Values estimated by a neural network for possibly hypothetical materials

formula  functional  remark  elastic modulus (E) [GPa]
amorphous Ge–Sb–Te–Se (13 at.% Ge, 7 at.% Sb, 36 at.% Te and 44 at.% Se)  ML-r²SCAN+rVV10  a learned potential made the glass  16.9